formula	symmetry	method	average electron effective mass [m_0]
Cl6Pd2Te	R-3	ML-r2SCAN+rVV10	2.11
Ce2Cr2Li2O13W2	Cm	ML-r2SCAN+U	3.6
BiOS2Tb	P4/nmm	ML-r2SCAN+rVV10	0.191
CF4Tl	C2	ML-r²SCAN	1.09
Br24Cd9Hg2Zn	P21/m	ML-r2SCAN+rVV10	0.36
ordered Mg0.75Cd0.25Cl2	R-3m	ML-r2SCAN+rVV10	0.51
NaPu2Rb3S6	P3c1	ML-r2SCAN+rVV10	12.2
In3LaTe6	P4/ncc	ML-r2SCAN+rVV10	0.40